Surrogate-model predictions

Q: What does ML-estimated r2SCAN give for vacancy-assisted diffusion of substitutional Te on O sites in zircon-type HfSiO4 (q = -2)?
A: The migration barrier is 4.46 eV.

Task: estimate the estimated HSE06 result for Sr on Hf's site next to Ti on Hf's site in HfZrO4 in Pc (an ordered alloy) (remark: shallow levels aren't counted).
Answer: charge-state transition level (2−/0) referenced to the VBM 1.36 eV

Task: estimate the ML-HSE06 result for vacancy-assisted diffusion of substitutional Cu on Be sites in wurtzite BeO (q = -2).
Answer: migration barrier 1.93 eV

Task: estimate the estimated HSE06 result for interstitial C next to interstitial H in 2H-WSe2 in P63/mmc.
Answer: pairing energy (neutral pair from neutral constituents, > 0 is attractive) 1.68 eV

Q: What does surrogate r2SCAN give for vacancy-assisted diffusion of substitutional Ge on Ca sites in fluorite-type CaF2 (q = -2)?
A: The migration barrier is 1.76 eV.

Q: What does ML-HSE06 give for a Br-for-N substitution neighboring Ni at an interstitial site (Br_N–Ni_i) in zinc blende BN?
A: The pairing energy ((Br_N–Ni_i) (q = +1) from Br_N (q = +1) + Ni_i (q = 0), > 0 is attractive) is 1.73 eV.

Q: What does estimated HSE06 give for a C-for-La substitution neighboring an Y-for-La substitution (C_La–Y_La) in hexagonal La2O3?
A: The pairing energy (EF = Ev + Eg/2, > 0 is attractive) is 0.38 eV.

Q: What does ML-estimated HSE06 give for a Cl-for-O substitution neighboring a La-for-Sn substitution (Cl_O–La_Sn) in romarchite (SnO) (remark: shallow levels aren't counted)?
A: The charge-state transition level (0/2+) referenced to the VBM is 0.12 eV.

Q: What does ML-HSE06 give for an As-for-O substitution neighboring a Mo-for-Zr substitution (As_O–Mo_Zr) in monoclinic ZrO2 in P21/c?
A: The pairing energy ((As_O–Mo_Zr) (q = +7) from As_O (q = +5) + Mo_Zr (q = +2), > 0 is attractive) is -1.46 eV.

Q: What does ML-predicted HSE06 give for a Sr-for-Ti substitution neighboring F at an interstitial site (Sr_Ti–F_i) in anatase TiO2 in I41/amd (remark: shallow levels aren't counted)?
A: The charge-state transition level (3−/−) referenced to the VBM is 1.74 eV.

Q: What does estimated HSE06 give for Ca on Sc's site next to N on O's site in cubic Sc2O3 in Ia-3?
A: The pairing energy ((Ca_Sc–N_O) (q = +3) from Ca_Sc (q = -1) + N_O (q = +4), > 0 is attractive) is 1.48 eV.

Q: What does ML-HSE06 give for Mg on In's site next to Ta on Ga's site in InGaZnO4 in P2/m (an ordered alloy)?
A: The pairing energy ((Mg_In–Ta_Ga) (q = +1) from Mg_In (q = -1) + Ta_Ga (q = +2), > 0 is attractive) is 0.7 eV.

Q: What does ML-predicted HSE06 give for Be at an interstitial site neighboring Cu at an interstitial site (Be_i–Cu_i) in bixbyite In2O3 in Ia-3?
A: The pairing energy (neutral pair from neutral constituents, > 0 is attractive) is -0.05 eV.

Task: estimate the surrogate HSE06 result for a Fe-for-In substitution neighboring Cu at an interstitial site (Fe_In–Cu_i) in zinc blende InP in F-43m.
Answer: pairing energy ((Fe_In–Cu_i) (q = +1) from Fe_In (q = 0) + Cu_i (q = +1), > 0 is attractive) 0.19 eV

Task: estimate the ML-estimated HSE06 result for a Br-for-O substitution neighboring a Ta-for-Ga substitution (Br_O–Ta_Ga) in β-Ga2O3 in C2/m.
Answer: pairing energy (EF = Ev + Eg/2, > 0 is attractive) -1.06 eV

Task: estimate the estimated HSE06 result for Br migration by the vacancy mechanism in YF3 in Pnma (orthorhombic, on F's site, paired with a vacancy of F, charge -1).
Answer: migration barrier 2.4 eV

Q: What does estimated HSE06 give for B on Si's site next to Mg on C's site in 3C-SiC in F-43m (remark: shallow levels aren't counted)?
A: The charge-state transition level (+/2+) under the CBM is 1.85 eV.

Task: estimate the estimated r2SCAN result for vacancy-assisted diffusion of substitutional Mn on Zn sites in wurtzite ZnO (q = +1).
Answer: migration barrier 1.51 eV

Task: estimate the estimated HSE06 result for a Te-for-O substitution neighboring an O vacancy (Te_O–V_O) in monoclinic HfO2 (remark: shallow levels aren't counted).
Answer: charge-state transition level (2+/4+) referenced to the VBM 1.52 eV

Q: What does surrogate HSE06 give for a Be-for-Al substitution neighboring an Al vacancy (Be_Al–V_Al) in alpha-Al2O3?
A: The pairing energy (EF = Ev + Eg/2, > 0 is attractive) is -1.15 eV.

Task: estimate the ML-HSE06 result for a Mg-for-Ga substitution neighboring an Y-for-Ga substitution (Mg_Ga–Y_Ga) in wurtzite GaN (remark: shallow levels aren't counted).
Answer: charge-state transition level (−/0) referenced to the VBM 0.21 eV

Task: estimate the ML-estimated HSE06 result for an O substitutional neighboring a native C interstitial (O_C–C_i) in cubic C in Fd-3m.
Answer: pairing energy ((O_C–C_i) (q = +1) from O_C (q = +1) + C_i (q = 0), > 0 is attractive) 4.61 eV

Q: What does surrogate HSE06 give for a P-for-O substitution neighboring a Zn-for-Si substitution (P_O–Zn_Si) in sinoite (Si2N2O)?
A: The pairing energy ((P_O–Zn_Si) (q = +2) from P_O (q = +2) + Zn_Si (q = 0), > 0 is attractive) is 4.92 eV.

Q: What does surrogate HSE06 give for a Hf-for-Ga substitution neighboring H at an interstitial site (Hf_Ga–H_i) in ZB GaAs?
A: The pairing energy (EF = Ev + Eg/2, > 0 is attractive) is 0.39 eV.

Task: estimate the ML-predicted r2SCAN result for Sb interstitial migration in rhombohedral YOF (q = +1).
Answer: migration barrier 1.43 eV

Task: estimate the ML-estimated HSE06 result for Ni at an interstitial site neighboring a native Si interstitial (Ni_i–Si_i) in Si-I.
Answer: pairing energy ((Ni_i–Si_i) (q = +2) from Ni_i (q = 0) + Si_i (q = +2), > 0 is attractive) 0.45 eV

Task: estimate the surrogate r2SCAN result for W interstitial migration in garnet Y3Al5O12 (q = +6).
Answer: migration barrier 1.97 eV

Task: estimate the ML-predicted HSE06 result for a B-for-Cd substitution neighboring a Ga-for-Cd substitution (B_Cd–Ga_Cd) in sphalerite-type CdTe.
Answer: pairing energy ((B_Cd–Ga_Cd) (q = +2) from B_Cd (q = +1) + Ga_Cd (q = +1), > 0 is attractive) -0.18 eV

Task: estimate the ML-HSE06 result for Ag on Al's site next to I on O's site in rhombohedral LaAlO3 in R-3c (remark: shallow levels aren't counted).
Answer: charge-state transition level (−/0) referenced to the VBM 1.45 eV

Task: estimate the ML-predicted HSE06 result for a P-for-N substitution neighboring vanadium at an interstitial site in β-Si3N4 (remark: shallow levels aren't counted).
Answer: charge-state transition level (2+/3+) referenced to the VBM 0.13 eV

Q: What does ML-HSE06 give for Re on Mo's site next to Sr on Mo's site in 2H-MoS2 in P63/mmc?
A: The pairing energy ((Re_Mo–Sr_Mo) (q = -1) from Re_Mo (q = +1) + Sr_Mo (q = -2), > 0 is attractive) is 0.98 eV.

Task: estimate the ML-HSE06 result for a Ta-for-W substitution neighboring Na at an interstitial site (Ta_W–Na_i) in tungstenite (WS2) in P63/mmc.
Answer: pairing energy ((Ta_W–Na_i) (q = 0) from Ta_W (q = -1) + Na_i (q = +1), > 0 is attractive) 0.46 eV